Estimates from a network trained on simulations for materials that may not exist (not simulated directly):

Na2ClF (No. 129) was studied in ML-r2SCAN shifted to the HSE06 gap, where its birefringence in the long-wavelength limit equals 0.0057. Within ML-r2SCAN, Zn2YGe (No. 123) is found to have a worst-axis resistivity scaling figure of merit ρ0 × λ of 14.4 ×10⁻¹⁶ Ω m².